Machine-learning estimates, not calculations

Within surrogate HSE06, a C–In defect pair (C_As–In_Al) in aluminum arsenide (AlAs) is found to have a pairing energy for C_As^- + In_Al^0 → (C_As-In_Al)^- (> 0 is attractive) of 0.12 eV. Within ML-estimated HSE06, Ba on Ga's site next to P on Ga's site in wurtzite GaN (P63mc) is found to have a pairing energy for Ba_Ga^0 + P_Ga^2+ → (Ba_Ga-P_Ga)^2+ (> 0 is attractive) of 0.85 eV.